Machine-learning estimates, not calculations

Pm-3m ScPt(110)/P63/mmc MoSe2(0001) by estimated r2SCAN+rVV10 (remark: this method failed a lab check: work of separation) -> work of interfacial separation 0.89 J/m²
Cmcm CrB(010)/P-421m BaS3(100) by estimated r2SCAN+rVV10 (remark: this method failed a lab check: work of separation) -> work of interfacial separation 2.76 J/m²